# Properties predicted by machine learning (not calculations)

| Compound | Theory | Remark | Result |
|---|---|---|---|
| amorphous Ag18As17Se65 | ML-r2SCAN+rVV10 | a learned potential made the glass | formation energy 0.0 eV/atom |
| Fm-3m AcH2(110) on Pnma BeAl2O4(100) | ML-r2SCAN+rVV10 with HSE06 band edges | this method failed a lab check | electron barrier 3.5 eV |